Machine-learning estimates, not calculations

orthorhombic Si2N2O, interstitial Li next to an extra, interstitial Mn atom by ML-predicted HSE06 (remark: shallow levels aren't counted) -> position of the 0/-1 level above the VBM 5.61 eV
wurtzite GaN, Sn substituting for Ga next to an extra, interstitial Cr atom by ML-predicted HSE06 (remark: shallow levels aren't counted) -> thermodynamic +1/0 level above the valence band 3.19 eV
Si-I, substitutional As on the Si site as a nearest neighbour of one Ge atom in place of a host Si atom by ML-estimated HSE06 -> binding energy (positive if they attract) (As_Si(+1) + Ge_Si(0) → As_Si–Ge_Si(+1)) -0.01 eV
monoclinic ZrO2, 0 state of interstitial Co by estimated r2SCAN -> migration barrier 2.05 eV
diamond-cubic Ge, substitutional hafnium on the germanium sublattice paired with nitrogen at a germanium site by ML-HSE06 (remark: shallow levels aren't counted) -> 0/-1 transition level relative to the CBM (downward) 0.48 eV
ZB GaAs, complex of an aluminum atom occupying a gallium site and tungsten in place of one gallium atom by estimated HSE06 -> charge-neutral pair binding energy 0.05 eV
quartz-type GeO2, complex of a S atom occupying an O site and a H atom at an interstitial site by estimated HSE06 (remark: shallow levels aren't counted) -> transition level above valence band (+3/+1) 0.77 eV
diamond, In atom occupying a C site paired with P substituting for C by estimated HSE06 -> E_B (neutral) 2.9 eV
tetragonal SrTiO3, complex of Al substituting for Ti and substitutional Zr on the Ti sublattice by ML-estimated HSE06 -> binding energy of the -1 complex -0.12 eV
low quartz (SiO2), Be at a site normally held by Si and Sr substituting for Si side by side by surrogate HSE06 (remark: shallow levels aren't counted) -> (0/-1) level measured from the valence band maximum 2.76 eV
monoclinic Ga2O3, K_Ga-H_i complex by ML-HSE06 (remark: shallow levels aren't counted) -> transition level above valence band (+1/0) 1.1 eV
zinc-blende BAs, O on As's site next to interstitial Ni by ML-HSE06 (remark: shallow levels aren't counted) -> thermodynamic charge transition level (0/-1) from the valence band 1.2 eV
monoclinic HfO2, Mg_Hf-Cr_i complex by surrogate HSE06 (remark: shallow levels aren't counted) -> -2/-3 level relative to the VBM 5.48 eV
cubic Y2O3 (Ia-3), C_Y-V_O complex by ML-estimated HSE06 -> complex binding energy, C_Y(-3) + v_O(0) → C_Y–v_O(-3) 2.11 eV
TaN (P-6m2), B_N with a neighbouring V_N, WC-type by ML-r2SCAN -> migration enthalpy 4.53 eV
4H-SiC, single Re atom replacing Si paired with Ni at an interstitial site at nearest-neighbour distance by surrogate HSE06 (remark: shallow levels aren't counted) -> E_C − ε(+3/+2) 2.81 eV
zinc-blende Si$_{0.5}$Ge$_{0.5}$, complex formed by a vanadium dopant on a Ge site and a Bi dopant on a Ge site, ordered alloy structure by ML-HSE06 (remark: shallow levels aren't counted) -> (2+/0) level relative to the valence band maximum 0.23 eV
zinc-blende ZnSe (F-43m), Si on the Zn site next to a Se vacancy by estimated HSE06 -> binding energy (positive if they attract) (Si_Zn(+2) + v_Se(0) → Si_Zn–v_Se(+2)) 0.33 eV
fluorite CaF2, nearest-neighbour pair of one H atom in an interstitial position and a single Y atom replacing Ca by surrogate HSE06 -> binding energy in the neutral charge state 4.22 eV
TiN, W_N–V_N pair, rock-salt by surrogate r2SCAN -> diffusion barrier 3.67 eV
zinc-blende InP, substitutional Ca on the In sublattice paired with a Cl interstitial by ML-HSE06 -> neutral complex dissociation energy 1.68 eV
zircon-type HfSiO4, La on Si's site next to a vacancy of O by estimated HSE06 -> reaction energy gain for La_Si(0) + v_O(+2) → La_Si–v_O(+2) 2.77 eV
zinc-blende ZnTe, interstitial Cr atom and Sn on the Zn sublattice side by side by surrogate HSE06 (remark: shallow levels aren't counted) -> transition level for +2/+1 relative to the VBM 0.87 eV
wurtzite ZnO, Sn occupying one Zn site as a nearest neighbour of a single Fe interstitial by ML-HSE06 (remark: shallow levels aren't counted) -> +4/+3 level, VBM-referenced 0.58 eV